Rough figures, taken from calculations and perturbed at random.

For reference, the approximate r²SCAN E_mig along [0 0 1] for H_i migration in hcp Ru (P6_3/mmc) is about 0.7 eV.
For F_i migration in zircon-type ZrSiO4 (I4_1/amd, singly negative), the approximate r²SCAN E_mig along [0 0 1] is 0.20 eV.
Our approximate r²SCAN estimate of the 3D migration barrier for Co migration by the interstitial mechanism in CdTe (F-43m, zinc-blende, charge +2, unpaired electrons: 3) is about 0.82 eV.
[approximate HSE] The 3D migration barrier for W_i migration in zinc blende AlAs (F-43m, net charge 0) (remark: At the highest saddle the closed shell isn't the lowest electronic state; If the spin changes on the way, to 2 unpaired electrons, the barrier in r2SCAN could be as low as 2.65 eV) is 3.47 eV.
Q: What is the approximate HSE E_mig along [1 0 0] for Sn_i migration in polar orthorhombic HfO2 (Pca2_1, net charge 0)? A: about 1.8 eV.
In the case of Co_i migration in fluorite-type CaF2 (Fm-3m, doubly positive, unpaired electrons: 3) (remark: By the program's test, r2SCAN's top is a crossing of two electronic states, and not a smooth saddle), the 3D migration barrier from approximate HSE is 2.48 eV.
For reference, the approximate r²SCAN migration energy barrier E_m parallel to the (0 0 1) plane for As_i migration in wurtzite GaN (P6_3mc, singly negative) (remark: In r2SCAN a form with the displaced host atom further from the guest, or the host further rearranged, lies up to 0.3 eV below the lowest compact form) is about 1.67 eV.
Approximate r²SCAN | diffusion of the P_N-V_N complex in hexagonal BN (P6_3/mmc, singly positive) | migration energy barrier E_m parallel to the (0 0 1) plane | 5.4 eV
Here the E_mig along [0 0 1] for vanadium migration by the interstitial mechanism in Si3N4 (P63/m, β-phase, charge +2, unpaired electrons: 3) is given by approximate r²SCAN as about 0.97 eV.
